At the ML-r2SCAN meta-GGA level, Sr₅Ca₄Ge₃Te₆Se₆ (C2/c) shows a vib. free energy (600 K) of -212 meV/atom.

At the ML-r2SCAN meta-GGA level, CdMnGa₄S₈ (P-4) shows a vib. free energy (600 K) of -125 meV/atom.

At the ML-r2SCAN meta-GGA level, Nb₄Cr₃Ag₃Pd₃O₂₂ (P-1) shows a vib. free energy (600 K) of -50 meV/atom.

According to ML-r2SCAN meta-GGA, K2ReCl4F2 (I4/mmm) has a vib. free energy (600 K) of -171 meV/atom.